Machine-learning estimates, not calculations

crystal & functional & remark & interfacial work of separation [J m⁻²] \\
\hline
Cmcm ZrGe2(010) on Pnma Ru2Si(010) & ML-estimated r2SCAN+rVV10 & - & 3.59 \\
Pm-3m FeNi3(110)/Fm-3m Cu(100) interface & ML-estimated r2SCAN+rVV10 & - & 4.01 \\
Fm-3m VN(100)/Fm-3m LaTe(100) interface & ML-estimated r2SCAN+rVV10 & - & 1.27 \\
Pm-3m RbCaF3(100)/P-4m2 InGaP2(100) [zincblende (110)] interface & ML-estimated r2SCAN+rVV10 & - & 0.51 \\
P42/nmc HfO2(001) on Cmcm CsCuO(100) & ML-estimated r2SCAN+rVV10 & - & 1.05 \\
P63/mmc Er(0001) on Cmcm SrSn(001) & ML-estimated r2SCAN+rVV10 & - & 1.63 \\
P-3m1 Ta2C(0001)/P63mc ZnO(10-10) interface & ML-estimated r2SCAN+rVV10 & this method failed a lab check: work of separation & 3.37 \\
Fm-3m TbAs(100)/P63/mmc TaS2(0001) interface & ML-estimated r2SCAN+rVV10 & - & 0.98 \\
Pm-3m BaNbO3(110)/Cmcm YGe(001) interface & ML-estimated r2SCAN+rVV10 & - & 1.55 \\
Cmcm NiB(111)/Fm-3m Rb2O(111) interface & ML-estimated r2SCAN+rVV10 & this method failed a lab check: work of separation & 0.66 \\
Ba(110) on La2SiO5(100) (X1 oxyorthosilicate structure) & ML-estimated r2SCAN+rVV10 & this method failed a lab check: a work of adhesion's change between two substrates & 0.8 \\
P63/mmc Ti(0001)/Fd-3m LiGa(111) interface & ML-estimated r2SCAN+rVV10 & - & 2.21 \\
P63/mmc Ru(10-10)/P63/mmc Mg(10-10) interface & ML-estimated r2SCAN+rVV10 & - & 3.41 \\
Pm-3m TmTl(111)/Fm-3m Cu(110) interface & ML-estimated r2SCAN+rVV10 & - & 2.54 \\
P63/mmc Co(0001) on R-3m B13C2(0001) & ML-estimated r2SCAN+rVV10 & - & 4.12 \\
Fd-3m MgAl2O4(111) on Fm-3m CeO2(110) & ML-estimated r2SCAN+rVV10 & - & 2.96 \\
P6/mmm ZrB2(10-11)/Pm-3m CsBr(110) interface & ML-estimated r2SCAN+rVV10 & this method failed a lab check: work of separation & 0.73 \\
Immm Nb3B4(001)/Cmcm Fe3Al2Si4(021) interface & ML-estimated r2SCAN+rVV10 & - & 3.96 \\
Pm-3m TmIn3(111) on P63mc GaN(0001)B & ML-estimated r2SCAN+rVV10 & this method failed a lab check: work of separation & 3.05 \\
Pm-3n Nb3Au(100)/Pnma TiSi(110) interface & ML-estimated r2SCAN+rVV10 & - & 3.79 \\
Fm-3m Co2MnGe(100)/P-3m1 La2O2Se(01-11) interface & ML-estimated r2SCAN+rVV10 & this method failed a lab check: work of separation & 1.67 \\
P4/mbm Hf3Si2(110)/Fm-3m Rh(100) interface & ML-estimated r2SCAN+rVV10 & - & 6.04 \\
Cmc21 WP2(010) on R-3 CaMgC2O6(10-14) & ML-estimated r2SCAN+rVV10 & this method failed a lab check: work of separation & 0.34 \\
Ba(110)/B-terminated ZrB2(0001) (aluminium diboride type) stack & ML-estimated r2SCAN+rVV10 & this method has passed no lab check, and failed one on pairs that react & 3.19 \\